Estimated by a model fitted to DFT

We ran ML-predicted HSE06 on Ba on the Hf sublattice next to the Na_Hf substitutional defect in monoclinic HfO2 (remark: shallow levels aren't counted) and found that its thermodynamic 0/-1 level above the valence band is 0.9 eV.